Estimated by a model fitted to DFT

Formula  Method  Remark  Work of separation [J/m^2]
W₅Si₃(110) grown on Ni₃Si(110)  estimated r2SCAN+rVV10  -  5.45
Fe(100) grown on Ca₄Al₆O₁₃(100)  estimated r2SCAN+rVV10  this method failed a lab check: work of separation  0.82
CuAl(10-1) grown on Pt(111)  estimated r2SCAN+rVV10  -  4.43
Ni(111) on LaInO3(010) (orthorhombic perovskite structure)  estimated r2SCAN+rVV10  this method failed a lab check: a work of adhesion's change between two substrates  2.2
I4/mmm Bi2O2Te(112) on P63/mmc SrIn2P2(0001)  estimated r2SCAN+rVV10  -  1.12
LaInO₃(100) grown on SnO₂(100)  estimated r2SCAN+rVV10  -  2.02
Pm-3m LaMg(110) on Pm-3m YbPd(111)  estimated r2SCAN+rVV10  -  2.48
NdGa₂(10-12) grown on Co₂FeAl(100)  estimated r2SCAN+rVV10  -  3.47
CrB(010) grown on Sr₃BiN(100)  estimated r2SCAN+rVV10  this method failed a lab check: work of separation  1.65
P21/c Pd7Se2(001) on I4mm BaSrTi2O6(100) [perovskite (110)]  estimated r2SCAN+rVV10  this method failed a lab check: work of separation  0.91
YNi₂(100) grown on TiC(100)  estimated r2SCAN+rVV10  -  2.93
BaNbO₃(100) grown on ThOSe(001)  estimated r2SCAN+rVV10  this method failed a lab check: work of separation  1.33
ZrW₂(110) grown on La₂TiO₅(001)  estimated r2SCAN+rVV10  this method failed a lab check: work of separation  2.35
Pmmn Cu3Ge(100) on I4/mcm Hf2Ge(112)  estimated r2SCAN+rVV10  -  3.23
Fd-3m C(111) on R-3 NiTiO3(0001)  estimated r2SCAN+rVV10  -  1.27
TaGe₂(10-11) grown on WC(10-10)  estimated r2SCAN+rVV10  -  2.94